Surrogate-model predictions for known or invented materials (not simulated directly)

Al2IrRh3Au2 (P4/mmm)
functional: ML-DFT (r2SCAN)
reflectance at a wavelength of 550 nm: 61.2 %

Zn5Pt2Fe4 (P2/m, monoclinic)
functional: ML-DFT (r2SCAN)
reflectance at a wavelength of 550 nm: 57.4 %